Predictions of a model fitted to DFT for materials that may not exist (not first-principles results)

Cs-Rb-Bi compound CsRbBi₂ (P2₁/c, monoclinic) | ML-r2SCAN | directionally averaged lattice thermal conductivity κl at room temperature for a monoisotopic composition (Peierls–Boltzmann equation, r2SCAN): 0.258 W/m-K
Cd₄MgO₅ (cadmium magnesium oxide) (R3m, rhombohedral) | ML-r2SCAN | directionally averaged lattice thermal conductivity κl at room temperature for a monoisotopic composition (Peierls–Boltzmann equation, r2SCAN): 8.5 W/m-K
BaPtS₃Te₃ (C2, monoclinic), calculated at 300 K | ML-r2SCAN | isotopically pure lattice thermal conductivity: 0.68 W/m-K
Sr₃Al₂P₄ (strontium aluminum phosphide) (C2/c, monoclinic), calculated at 300 K | ML-r2SCAN+rVV10 | isotopically pure lattice thermal conductivity: 2.79 W/m-K